1. monoclinic ZnCuAg2F6 in P2_1/c, #14: ML-r²SCAN0 predicted band gap 4.7 eV
2. CaSn0.5Ti0.5O3/La0.5Y0.5ScO3 heterostructure, (001) orientation, at the in-plane lattice constant of LSAT: an ML model of a dielectric-dependent hybrid+SOC (remark: this method failed a lab check) electron barrier from the first layer into the second 1.5 eV
3. cubic InMn3C in Pm-3m, #221: ML-r2SCAN meta-GGA mean linear thermal expansion at 300 K 11 ppm/K
4. rhombohedral Sc2Mg2Se5 in R3m, #160, point defect V_Se⁰, selenium chemical potential at its upper limit: ML-r2SCAN meta-GGA formation energy 3.8 eV
5. rhombohedral Ga4Rh2CoSc in R-3m, #166: ML-r2SCAN meta-GGA shear modulus 55 GPa
6. (100) orthorhombic Sn3Nb12Ta surface in Pmmm, #47: ML-r2SCAN meta-GGA work function 4.0 eV
7. Hf3InCo8Ge10N in Cmcm: ML-r²SCAN+rVV10 predicted band gap 0.0 eV
8. MgGa2 on 3C-SiC (110): ML-r²SCAN with HSE06 band edges (remark: this method failed a lab check) electron barrier 0.7 eV
9. rhombohedral Mo3Hg3AgFe9Sc6 in R-3m, #166: ML-DFT-LDA bulk modulus 152 GPa
10. a-La0.48B0.31Si0.21O0.769N0.557: ML-r2SCAN meta-GGA (remark: a learned potential made the glass) static dielectric constant 17
11. P6/mmm YGa2(11-20) on P42/mnm MgF2(100): ML-r²SCAN+rVV10 (remark: this method failed a lab check) work of separation 0.7 J/m²
12. stack of two Ni5Sb2Te4 monolayers: ML-r²SCAN+rVV10 (remark: this method failed a lab check) work of separation 0.52 J/m²
13. rhombohedral Sn3Si2H12 in R3m, #160: ML-r2SCAN meta-GGA predicted band gap 3.1 eV
14. hexagonal Ru in P6_3/mmc, #194, isolated Ge impurity: ML-r2SCAN meta-GGA heat of solution from its element 0.2 eV
15. trigonal Mg2BaAs2 in P-3m1, #164, point defect La_Ba: ML-HSE06 hybrid DFT (remark: further charges may be stable) transition level above valence band (+1/0) 1.7 eV
16. film of Ir (001) on RuSi (110) (caesium chloride structure): ML-r²SCAN+rVV10 (remark: this method failed a lab check) work of separation 5.1 J/m²